Machine-learning estimates, not calculations

Calculations on Pnma PtSi(011) on Im-3m Ta(110) with estimated r²SCAN+rVV10 yield a work of separation of 3.9 J m-2.
Calculations on a film of C15 PrMg$_2$(100) on hexagonal Mg(10$\bar{1}$0) with estimated r²SCAN+rVV10 yield a work of separation of 1.6 J m-2.
With estimated r²SCAN+rVV10, we obtain for Ti(0001) on Mo$_2$N(100) (remark: this method has passed no lab check, and failed one on pairs that react) a work of separation of 4.6 J m-2.
With estimated r²SCAN+rVV10, we obtain for a film of tetragonal Pd$_4$Se(100) on hexagonal LaCu$_2$(10$\bar{1}$1) a work of separation of 3.5 J m-2.
Calculations on Pnnm CrB4(101) on I-4 Cu2ZnSnS4(001) with estimated r²SCAN+rVV10 (remark: this method failed a lab check: work of separation) yield a work of separation of 1.6 J m-2.
Calculations on a film of fcc Pt(100) on β-TeO$_3$(01$\bar{1}$2) with estimated r²SCAN+rVV10 (remark: this method failed a lab check: work of separation) yield a work of separation of 2.4 J m-2.
With estimated r²SCAN+rVV10, we obtain for P6/mmm LaGa2(10-11) on P6/mmm TaB2(0001) a work of separation of 3.1 J m-2.
With estimated r²SCAN+rVV10, we obtain for a film of rhombohedral Bi$_4$Se$_3$(0001) on rhombohedral Ga$_2$O$_3$(01$\bar{1}$2) (remark: this method failed a lab check: work of separation) a work of separation of 0.5 J m-2.
Calculations on P63/mmc Co(0001) on P-6m2 WC(10-11) with estimated r²SCAN+rVV10 yield a work of separation of 4.6 J m-2.
Calculations on Pm-3m YAg(110) on P63/m Nb3Se4(10-10) with estimated r²SCAN+rVV10 yield a work of separation of 2 J m-2.
With estimated r²SCAN+rVV10, we obtain for Pm-3m PrB6(111) on P6/mmm SrAg5(0001) a work of separation of 1.7 J m-2.
Calculations on a film of orthorhombic HfSi(110) on hexagonal Tm(0001) with estimated r²SCAN+rVV10 yield a work of separation of 2.9 J m-2.